Pt₄Bi₁₂Fe₂CaSr₂ (P4₂/mnm) by ML-r2SCAN+rVV10 → absorption of a small sphere in water (700 to 1350 nm) 4.4 μm²/μm³
Mo₃Rh₂Si₃ (Ibam) by ML-r2SCAN → resistivity times mean free path along best axis 18 ×10⁻¹⁶ Ω m²
Sr4DyO(BO3)3 (Cm) by ML-HSE06 → reflectance below the gap 0.068
CdHgS₂ (P4̄m2) by ML-r2SCAN + SOC → conduction spin splitting 0 meV
Ge₃TeSe₂ (C2/m) by ML-r2SCAN+rVV10 → volume 24 Å³/atom
YAgHfS4 (Imma), at 300 K by ML-r2SCAN → four phonon percent of heat carrying phonons scattering 12
AuPt₆Pd₂Y₆Sr₁₂ (R3̄m) by ML-r2SCAN → highest plasma frequency 2.1 eV
K5NaCa2Cu6Sn2S12 (P2/c) by ML-HSE06 → birefringence 0.15